ML estimates (not calculations):

When a film of TaPb on a-HfSiO4 is calculated with ML-r2SCAN (remark: a learned potential made the glass), the unrelaxed W_sep is 0.2 J/m2. When a film of crystalline TiN on a-HfO2 is calculated with ML-r2SCAN (remark: a learned potential made the glass), the unrelaxed W_sep is 1.8 J/m2. We ran ML-r2SCAN on FeRu on amorphous HfSiO4 (remark: a learned potential made the glass) and found that its unrelaxed W_sep is 1.2 J/m2. When a film of Hf on a-HfSiO4 is calculated with ML-r2SCAN (remark: a learned potential made the glass), the unrelaxed W_sep is 3.0 J/m2. When a film of crystalline Ta3RuN4 on a-Al2O3 is calculated with ML-r2SCAN (remark: a learned potential made the glass), the unrelaxed W_sep is 1.1 J/m2. When a film of Ti3Si on a-Al2O3 is calculated with ML-r2SCAN (remark: a learned potential made the glass), the unrelaxed W_sep is 2.8 J/m2. When a film of MnGe on a-ZrO2 is calculated with ML-r2SCAN (remark: a learned potential made the glass), the unrelaxed W_sep is 0.7 J/m2. We ran ML-r2SCAN on a film of Os3Fe on a-Al2O3 (remark: a learned potential made the glass) and found that its unrelaxed W_sep is 1.8 J/m2.